Estimates for ideal, clean interfaces

R-3m Bi4Se3(0001) on Pnnm Zr2Se(010) | ML-predicted r2SCAN+rVV10 | ideal work of separation 2.24 J m⁻²
iridium(001) deposited on silica(111) (α-cristobalite structure) | ML-predicted r2SCAN+rVV10 (remark: this method failed a lab check: a work of adhesion's change between two substrates) | ideal work of separation 1.04 J m⁻²
P4/nmm LaOCl(001) on P41212 TeO2(101) | ML-predicted r2SCAN+rVV10 | ideal work of separation 0.26 J m⁻²
hexagonal hafnium(10-10)/trigonal platinum diselenide (0001) | ML-predicted r2SCAN+rVV10 | ideal work of separation 2.32 J m⁻²
orthorhombic zirconium disilicide (010)/rhombohedral nickel subsulfide (10-11) | ML-predicted r2SCAN+rVV10 | ideal work of separation 2.78 J m⁻²
cubic nickel(111)/cubic tin telluride (110) | ML-predicted r2SCAN+rVV10 (remark: this method failed a lab check: work of separation) | ideal work of separation 1.75 J m⁻²
orthorhombic barium chloride (001)/orthorhombic germanium selenide (100) | ML-predicted r2SCAN+rVV10 | ideal work of separation 0.33 J m⁻²
cubic PtIn2(111)/cubic Co2FeAl(111) | ML-predicted r2SCAN+rVV10 | ideal work of separation 2.56 J m⁻²